Properties predicted by machine learning (not first-principles results):

| Formula | Symmetry | Case | Functional | Remark | (0/+1) level relative to the valence band maximum [eV] |
|---|---|---|---|---|---|
| VAuO4 | I41/amd, tetragonal | missing O atom (Va_O) | ML-DD-RSH-CAM | further charges may be stable | 2.24 |
| BN | P63mc, hexagonal | Co substitutional on B (Co_B) | ML-r2SCAN with HSE06 band edges | further charges may be stable | 1.29 |
| Sr3AlP3 | P63/m | V on Sr's site | ML-r2SCAN+rVV10 with HSE06 band edges | further charges may be stable | 0.86 |
| In3AsP2 | Cc | S on P's site | ML-r2SCAN+rVV10 with HSE06 band edges | further charges may be stable | 1.07 |
| SnS2 | P21/c, monoclinic | missing Sn atom (V_Sn) | ML-HSE06 | further charges may be stable | 1.00 |
| WNbSrO6 | P21/c, monoclinic | native W interstitial (W_i) | ML-r2SCAN with HSE06 band edges | further charges may be stable | 1.30 |
| Au3Ga3Sb4 | I-43d, cubic | missing Sb atom (V_Sb) | ML-r2SCAN with HSE06 band edges | further charges may be stable | 0.41 |
| Cd6Mn3SiTe10 | P1, triclinic | missing Te atom (V_Te) | ML-HSE06 | further charges may be stable | 0.56 |
| CaO | P63mc, hexagonal | Dy substitutional on Ca (Dy_Ca) | ML-r2SCAN | further charges may be stable; 4f levels left out | 4.58 |
| TaTl2KS4 | Pmn21, orthorhombic | antisite K on the Tl sublattice (K_Tl) | ML-HSE06 | further charges may be stable | 0.14 |
| MgZn4Te5 | P3m1 | Cl on Te's site | ML-r2SCAN with HSE06 band edges | further charges may be stable | 2.09 |
| HfC2O6 | C2/c, monoclinic | La substitutional on Hf (La_Hf) | ML-DD-RSH-CAM | further charges may be stable | 1.76 |
| ReI3 | P21/m, monoclinic | Te substitutional on I (Te_I) | ML-r2SCAN+rVV10 with HSE06 band edges | further charges may be stable | 0.14 |
| Ba3CrB19WO11 | P-1, triclinic | native O interstitial (O_i) | ML-DD-RSH-CAM | further charges may be stable | 0.59 |
| Hf7SiO16 | P1, triclinic | missing O atom (V_O) | ML-HSE06 | further charges may be stable | 4.32 |
| Ga2Te3 | C2/m, monoclinic | antisite Te on the Ga sublattice (Te_Ga) | ML-HSE06 | further charges may be stable | 0.37 |
| AgCuP4 | P21/c, monoclinic | As substitutional on P (As_P) | ML-HSE06 | further charges may be stable | 0.01 |
| YZn3N3 | P63/mmc | Zr on Y's site | ML-HSE06 | further charges may be stable | 1.84 |
| TiZrPb2O6 | P4mm, tetragonal | Mo substitutional on Zr (Mo_Zr) | ML-DD-RSH-CAM | further charges may be stable | 2.33 |
| ordered CaSe0.2S0.8 | C2/m, monoclinic | missing S atom (V_S) | ML-HSE06 | further charges may be stable | 2.64 |
| Ga2SrO4 | P21/c, monoclinic | N substitutional on O (N_O) | ML-r2SCAN with HSE06 band edges | further charges may be stable | 2.08 |
| Ga2O3 | C2/m | Sn on Ga's site | ML-HSE06 | further charges may be stable | 4.20 |
| Mg2KPTe | C2/m, monoclinic | antisite Te on the Mg sublattice (Te_Mg) | ML-r2SCAN with HSE06 band edges | further charges may be stable | 0.81 |
| CeTh3O8 | I-43m | N on O's site | ML-r2SCAN with HSE06 band edges | further charges may be stable | 1.61 |
| Ba3BS3As | P63/mmc, hexagonal | O substitutional on As (O_As) | ML-r2SCAN with HSE06 band edges | further charges may be stable | 1.50 |
| monoclinic Li3BN2 | - | Cu substitutional on Li (Cu_Li) | ML-DD-RSH-CAM | further charges may be stable | 2.05 |
| GaInZnSe2S2 | C2, monoclinic | missing S atom (V_S) | ML-HSE06 | further charges may be stable | 0.87 |
| YN | Fm-3m, cubic | Hf substitutional on Y (Hf_Y) | ML-HSE06 | further charges may be stable | 1.04 |
| BAs | F-43m | Ge on B's site | ML-HSE06 | further charges may be stable | 1.81 |
| TiAl4O8 | C2/m, monoclinic | I substitutional on O (I_O) | ML-HSE06 | further charges may be stable | 3.36 |
| Y3O4Br | Cmcm, orthorhombic | Se substitutional on Br (Se_Br) | ML-DD-RSH-CAM | further charges may be stable | 1.49 |
| AlBa2GeN | P21/m, monoclinic | antisite Ge on the N sublattice (Ge_N) | ML-HSE06 | further charges may be stable | 0.23 |